Wherever a method is named below, the value is a machine-learned estimate of what it would give, not a calculation or measurement. Some random noise has been added.

Estimated hybrid DFT (HSE06) predicts the complex binding energy for neutral pair from neutral constituents (positive = bound) for Fe at an interstitial site paired with vanadium at an interstitial site in Si to be 1.10 eV.
The estimated hybrid DFT (HSE06) value of the binding energy (positive if they attract) (between neutral defects) for interstitial Co next to interstitial Mn in zinc-blende SiGe (F-43m, an ordered alloy) is 1.35 eV.
Property: binding energy (positive if they attract) (between neutral defects); system: a gold interstitial paired with a chromium interstitial in diamond-cubic Ge; estimated hybrid DFT (HSE06) value: about 0.7 eV.
For the AlP3V complex in diamond cubic Si (Fd-3m, no. 227), estimated hybrid DFT (HSE06) gives the total binding energy (energy released on assembling the neutral cluster from isolated neutral defects) as 6.0 eV.
